* AuNi on an amorphous HfO₂ substrate: ML-r2SCAN (remark: a learned potential made the glass) unrelaxed work of separation 1.07 J m⁻²
* AgHf on an amorphous ZrO₂ substrate, with 7 O/nm² at the interface: ML-r2SCAN (remark: a learned potential made the glass) unrelaxed work of separation 4.04 J m⁻²